Values estimated by a neural network for materials that may not exist (not calculations)

When amorphous SiO2/HfO2 with an oxide layer of 50% P and 50% Sc, at 10.9×10¹⁴ cations/cm² is calculated with ML-r²SCAN (remark: a learned potential made the glass; this method failed a lab check; the HfO2 is largely crystalline), the change in threshold voltage is -0.28 V.